Predictions of a model fitted to DFT for known or invented materials.

Rb3VSe3S (Pnma, #62) | ML-r2SCAN+rVV10 (remark: without LO-TO splitting) | top zone-centre optical mode 472 cm⁻¹
Sr5Cu4Si5Te20Au6 (I222) | ML-r2SCAN+rVV10 (remark: without LO-TO splitting) | top zone-centre optical mode 408 cm⁻¹
Sr2Ru3O10 (P1) | ML-DFT (r2SCAN) (remark: without LO-TO splitting) | top zone-centre optical mode 774 cm⁻¹
SiAs2Se5 (P-1, #2) | ML-DFT (r2SCAN) (remark: without LO-TO splitting) | top zone-centre optical mode 456 cm⁻¹
Sr3SbP (P2_1/c, #14) | ML-r2SCAN+rVV10 (remark: without LO-TO splitting) | top zone-centre optical mode 261 cm⁻¹
Cs3Y(PO4)2 (P21) | ML-DFT (r2SCAN) (remark: without LO-TO splitting) | top zone-centre optical mode 1102 cm⁻¹
LaZnGa (P6_3mc, #186) | ML-DFT (r2SCAN) (remark: without LO-TO splitting) | top zone-centre optical mode 189 cm⁻¹
Rb6Na2Mg3Cd9Br8Cl24 (P2/c) | ML-DFT (r2SCAN) (remark: without LO-TO splitting) | top zone-centre optical mode 322 cm⁻¹